Values estimated by a neural network for possibly hypothetical materials:

We ran ML-r2SCAN+rVV10 with HSE06 band edges on 1L PtTe<sub>2</sub> on a Pb(111) electrode (remark: this method failed a lab check) and found that its n-type SBH is 0.62 eV. We ran ML-r2SCAN on a neutral B vacancy in yttrium gold boride YAuB<sub>4</sub> (space group #55) (under boron-rich conditions) and found that its ΔE<sub>f</sub> is 0.75 eV. We ran ML-r2SCAN+rVV10 on Al(001) on top of Fe2P-type Pd<sub>2</sub>Si(0001) (remark: this method failed a lab check) and found that its work of separation (WoS) is 2.78 J m-2. We ran ML-r2SCAN on K-doped Pt at 850 K and found that its intergranular segregation free energy is -1.24 eV.